Estimates, from a fitted model

# ML-estimated Debye temperature [kelvin]; ML-estimated formation enthalpy [eV/atom]; ML-estimated volume per atom [Å³/atom]; ML-estimated melting point [kelvin]
EuFePO = 340 -1.87 16.39 1694
Mo₆Se₈K = 200 -0.69 21.9 1415
La₃Se = 190 -1.07 30.8 1744
LaGe₂Au = 250 -0.69 21.5 1383
WVNbTiMg = 300 -0.03 17.13 1557
NaP₂O₆ (No. 63) = 430 -2.42 12.78 877
Ba₀.₈₉Ir₄P₁₁.₉₉As₀.₀₁ = 400 -0.75 16.36 1863
AgYAs₂ = 280 -0.82 20.3 1383